At the ML-r²SCAN+rVV10 with HSE06 band edges level, C2/m Ni3Sn4(001) on P-4m2 Ga2AsP(001) [zincblende (100)] (remark: this method failed a lab check) shows an electron injection barrier of 1.21 eV.

According to ML-PBE0, LuBO3 (space group P-1, no. 2) (remark: without LO-TO splitting) has a highest Γ-point phonon frequency of 1370 cm^-1.